Q: What does ML-r²SCAN give for the (110) surface of Ag2PbO2 [C2/c]?
A: The ionisation energy is 4.80 eV.

Q: What does ML-r²SCAN give for the (10-14) face of alpha-NaFeO2-type potassium bismuth sulfide?
A: The ionisation energy is 4.75 eV.

Q: What does ML-r2SCAN+rVV10 give for the (10-1) surface of Ba3Re8Se16 [P-1]?
A: The ionisation energy is 4.26 eV.

Q: What does ML-r²SCAN give for the (01-15) surface of La3CuO5 [R3m]?
A: The ionisation energy is 4.06 eV.

Q: What does ML-r²SCAN give for the (0001) surface of SrZn7O8 [P3m1]?
A: The ionisation energy is 4.21 eV.

Task: estimate the ML-r2SCAN+rVV10 result for the (11-20) face of Zn2Ge4P3Se13 [R-3].
Answer: ionisation energy 5.41 eV

Q: What does ML-r²SCAN give for the (100) face of SrAlHRuO6 [Pc]?
A: The ionisation energy is 5.84 eV.

Task: estimate the ML-r2SCAN+rVV10 result for the (130) surface of BaMgF4 [Cmcm].
Answer: ionisation energy 7.61 eV